Surrogate-model predictions for possibly hypothetical materials (not calculations).

We ran an ML model of a dielectric-dependent hybrid+SOC on the interface of SrZrO3 with SrSnO3, pseudomorphic on PbTiO3(001) (remark: this method failed a lab check) and found that its conduction band discontinuity ΔE_c (positive if higher in SrSnO3) is -1.64 eV. When Al–Sb–Se–S glass (4 at.% Al, 42 at.% Sb, 7 at.% Se and 47 at.% S) is calculated with ML-HSE (remark: a learned potential made the glass), the predicted band gap E_g excluding band-tail states is 2.00 eV. When Ba3Au2Ga2 (C2/m, No. 12) is calculated with ML-r²SCAN, the unscreened plasma frequency is 2.69 eV. When the silver metavanadate(0001) surface (R-3, No. 148) (from the bulk band edges) is calculated with ML-HSE, the ionization potential (IP) is 5.86 eV. When the Al–Cu antisite pair in Cu9Al3Ge (P-43m, No. 215) (charge: 0) is calculated with ML-r²SCAN, the swap energy ΔE_swap for two nearby atoms is 0.45 eV. We ran ML-r²SCAN on the BaRhSn3(100) surface (I4mm, No. 107) and found that its E_surf is 0.72 J m-2. When the Ti3C2Sn(0001) surface (P6_3/mmc, No. 194) is calculated with ML-r²SCAN, the electron work function is 4.81 eV. We ran ML-r²SCAN with HSE06's shift on amorphous Si57Al31Ge12 oxide (remark: a learned potential made the glass; this method failed a lab check) and found that its predicted Tauc band gap is 5.63 eV. When Mg2Ga3Sb (R-3m, No. 166) is calculated with ML-r²SCAN, the shear modulus of elasticity is 12.0 GPa. We ran ML-r²SCAN+U on aluminium vanadate (C2/m, No. 12) and found that its effective mass of a hole (m*_h) is 3.6 m_0. When Ca2Zn2Cu8Sn (P63) is calculated with ML-r²SCAN, the shear modulus of elasticity is 35.0 GPa. When monolayer ZrSe3 on Sn(101) is calculated with ML-r²SCAN+rVV10, the unrelaxed separation energy per unit area is 0.73 J m-2. When antisite selenium on the terbium sublattice in Tb6Te2Se6O (Immm, No. 71) is calculated with ML-r²SCAN+rVV10 with HSE06 band edges (remark: further charges may be stable; 4f levels left out), the trap level E_t − E_v (0/+) is 0.48 eV. We ran ML-r²SCAN on FeGaCr4Te8 (F-43m, No. 216) (remark: without LO-TO splitting) and found that its highest Γ-point phonon frequency is 245 cm⁻¹. We ran ML-r²SCAN on Co–W–Ta glass (45 at.% Co, 35 at.% W and 20 at.% Ta) (remark: a learned potential made the glass) and found that its formation energy per atom (E_form) is 0.21 eV/atom. We ran ML-r²SCAN on the (01-1) surface of Th3Fe3S9(AsS4) (P-1, No. 2) and found that its ionization potential (IP) is 5.76 eV.